Estimates for ideal, clean interfaces

| formula | theory | work of separation [J/m²] |
|---|---|---|
| F-43m ScPtSb (110)/P4_2/nmc ZrO2 (100) interface | ML-estimated r2SCAN+rVV10 | 1.49 |